Neural-network predictions.

[ML-r²SCAN+rVV10] TaPtTe₅ (2L) (remark: this method failed a lab check): interlayer separation energy = 0.35 J/m^2
[ML-r²SCAN+rVV10] LiTaI₆ (2L) (remark: this method failed a lab check): interlayer separation energy = 0.22 J/m^2
[ML-r²SCAN+rVV10] Li₂WSe₄ (2L) (remark: this method failed a lab check): interlayer separation energy = 0.20 J/m^2
[ML-r²SCAN+rVV10] ScBiTe₃ (2L) (remark: this method failed a lab check): interlayer separation energy = 0.29 J/m^2
[ML-r²SCAN+rVV10] As₂TeO₆ (2L) (remark: this method failed a lab check): interlayer separation energy = 0.42 J/m^2
[ML-r²SCAN+rVV10] Hf₅P₂Se₄ (2L) (remark: this method failed a lab check): interlayer separation energy = 0.39 J/m^2
[ML-r²SCAN+rVV10] ScI₃ (2L) (remark: this method failed a lab check): interlayer separation energy = 0.19 J/m^2
[ML-r²SCAN+rVV10] bilayer CrBr3 (remark: this method failed a lab check): interlayer separation energy = 0.20 J/m^2
[ML-r²SCAN+rVV10] Al₂SnAsTe₂ (2L) (remark: this method failed a lab check): interlayer separation energy = 0.26 J/m^2
[ML-r²SCAN+rVV10] PdAsSe (2L) (remark: this method failed a lab check): interlayer separation energy = 0.46 J/m^2
[ML-r²SCAN+rVV10] NiHI (2L) (remark: this method failed a lab check): interlayer separation energy = 0.26 J/m^2
[ML-r²SCAN+rVV10] TaS₂Br₂ (2L) (remark: this method failed a lab check): interlayer separation energy = 0.22 J/m^2